* Al0.67Hf0.2La0.13O1.6 glass: ML-r2SCAN+rVV10 (remark: a learned potential made the glass) mass density 5.2 g/cc
* Ag (110) contact to ML PtSe2: ML-r2SCAN+rVV10 energy per unit area to separate the interface into unrelaxed slabs 0.9 J/m^2
* Si64C [Cmm2, no. 35], aluminum incorporated on the carbon sublattice (AlC): ML-DD-RSH-CAM (remark: further charges may be stable) transition level ε(0/-1) measured from the VBM 0.6 eV
* cobalt zinc aluminum germanide (Co3ZnAlGe5) [Immm, no. 71]: ML-r2SCAN meta-GGA compression modulus 137 GPa
* manganese cobalt germanide (MnCo3Ge2) [P-3m1, no. 164]: ML-r2SCAN meta-GGA shear modulus G 85 GPa
* Ge18S59Sb23 glass: ML-r2SCAN+D3 (remark: a learned potential made the glass) estimated energy gap excluding band tails 2.0 eV
* Ta2Co13 intermetallic [P-1, no. 2]: ML-r2SCAN meta-GGA E_form 0.0 eV atom⁻¹
* Ge24S19Se57 glass: ML-HSE06 hybrid DFT (remark: a learned potential made the glass) estimated energy gap excluding band tails 2.6 eV
* ordered Mg0.5Cd0.5Te [Cm, no. 8], vanadium incorporated on the tellurium sublattice: ML-r2SCAN+rVV10 with HSE06 band edges (remark: further charges may be stable) transition level ε(0/-1) measured from the VBM 1.4 eV
* tin disulfide (SnS2) [R-3m, no. 166], (0001) slab, from the bulk band edges: ML-HSE06 hybrid DFT ionization energy 7.3 eV
* magnesium zinc arsenide (MgZn2As2) [C2/m, no. 12]: ML-r2SCAN meta-GGA electron effective mass 0.22 m₀
* LaAlxSc1−xO3 (x = 0.5)/KxNa1−xSbO3 (x = 0.5) heterojunction grown on Na0.5Ag0.5NbO3(001): an ML model of a dielectric-dependent hybrid+SOC (remark: this method failed a lab check) barrier height for holes going from LaAl0.5Sc0.5O3 to K0.5Na0.5SbO3 0.6 eV
* BaMo2(Lu2O7)2 [C2/c, no. 15]: ML-r2SCAN+U (remark: without LO-TO splitting) top zone-centre optical mode 936 1/cm
* lithium lanthanum arsenide (Li6LaAs3) [P1, no. 1]: ML-r2SCAN meta-GGA (remark: without LO-TO splitting) top zone-centre optical mode 416 1/cm
* Ag (001)/MoC (10−11) (tungsten carbide structure) stack: ML-r2SCAN+rVV10 (remark: this method failed a lab check) separation work 2.3 J/m^2
* HfTi6CS2 [P4/nmm, no. 129]: ML-r2SCAN meta-GGA average linear thermal expansion coefficient at 300 K 8 ×10⁻⁶ K⁻¹